Task: estimate the ML-HSE06 result for GeSb(PO4)3 (space group R-3, rhombohedral).
Answer: mean electron effective mass 0.7 m_e

Q: What does ML-r²SCAN+rVV10 give for ScNi3Sn6Te11 (space group P63/mmc, hexagonal)?
A: The shear modulus is 25 GPa.

Q: What does ML-r²SCAN give for a (100) slab of RbScCr2O8 (space group P1, triclinic)?
A: The ionization energy is 7.7 eV.

Q: What does ML-r²SCAN+rVV10 with HSE06 band edges give for Tl(10-10)/HfS2 monolayer (remark: this method failed a lab check)?
A: The electron barrier is 0.2 eV.

Q: What does ML-r²SCAN+rVV10 give for Zr2InPbN (space group Amm2, orthorhombic)?
A: The formation energy is -0.9 eV/atom.

Q: What does ML-r²SCAN give for a (332) slab of Cu6TiO8 (space group I422, tetragonal)?
A: The surface energy is 0.9 J/m2.

Task: estimate the ML-HSE06, on the structure from r²SCAN result for Cs2AgAsO4 (space group C2/m, monoclinic).
Answer: electronic permittivity in HSE06 2.8

Task: estimate the ML model of a learned potential result for amorphous Si62Sr26Al12 oxynitride with 21% N.
Answer: density 3.1 g/cm³

Task: estimate the ML-r²SCAN+rVV10 result for BaF2(110) on top of Co2Si(001) (remark: this method failed a lab check).
Answer: work of separation 0.7 J/m²

Q: What does ML-r²SCAN+rVV10 give for Nb2CS2/phosphorene monolayer?
A: The unrelaxed work of separation is 0.3 J/m².

Q: What does ML-r²SCAN, quasi-harmonic to first order give for Zr10Sc15Ta9V6N40 (space group Pm, monoclinic)?
A: The mean linear thermal expansion at 300 K by r2SCAN is 7 10⁻⁶/K.

Task: estimate the ML-r²SCAN with HSE06 band edges result for the Si(100)/Sc5Si3 interface, with N segregation (remark: this method failed a lab check).
Answer: electron barrier 0.2 eV

Task: estimate the ML-r²SCAN+rVV10 result for C5H9NS2 (space group P-1, triclinic).
Answer: predicted band gap 3.2 eV

Task: estimate the ML-DD-RSH-CAM result for the point defect V_O in GaAlO3 (space group P63/mmc, hexagonal) (remark: further charges may be stable).
Answer: transition level above valence band (+1/0) 4.5 eV

Task: estimate the ML-r²SCAN result for Nb8Zn4Cu7RuO34 (space group Pm-3m).
Answer: predicted band gap 0.0 eV

Q: What does ML-r²SCAN+U give for Co2HfSnO6 (space group P-4m2, tetragonal) (at 300 K)?
A: The isotopically pure lattice thermal conductivity is 9 W/(m K).

Task: estimate the ML-r²SCAN+rVV10 result for Fd-3m YIr2(100) on Pnma YAlO3(001) (remark: this method failed a lab check).
Answer: work of separation 2.2 J/m²

Task: estimate the ML-r²SCAN+U result for NiVO3 (space group Cc, monoclinic) (remark: without LO-TO splitting).
Answer: highest zone-center phonon frequency 767 cm-1

Task: estimate the ML-r²SCAN+rVV10 result for Al4Ga2Fe3N9 (space group P-1, triclinic) (temperature: 300).
Answer: mean lattice thermal conductivity with one isotope of each element at 300 K by the Boltzmann equation in r2SCAN 66 W/(m K)

Task: estimate the ML-r²SCAN with HSE06 band edges result for the point defect C_O in Ca2Al2O5 (space group Fmmm, orthorhombic) (remark: further charges may be stable).
Answer: transition level above valence band (0/-1) 2.8 eV

Q: What does ML-r²SCAN with HSE06 band edges give for the point defect Hf_Y in Y2Ge2O7 (space group Fd-3m, cubic) (in the growth that favours it most) (remark: further charges may be stable)?
A: The formation energy with Fermi level in mid gap is -0.2 eV.

Task: estimate the ML-r²SCAN result for an amorphous SiO2/HfO2 stack with an oxide layer whose cations are 50% barium and 50% tantalum (remark: a learned potential made the glass; this method failed a lab check; the HfO2 is largely crystalline).
Answer: threshold shift -0.78 V

Q: What does ML-r²SCAN give for amorphous La78Hf14Zr8 oxynitride with 39% N (remark: a learned potential made the glass)?
A: The static dielectric constant is 27.

Task: estimate the ML-r²SCAN+rVV10 result for a-Si-Ba-O-N (cation ratio Si:Ba = 75:25, N/(N+O) = 0.54) (remark: a learned potential made the glass).
Answer: Young's modulus 98 GPa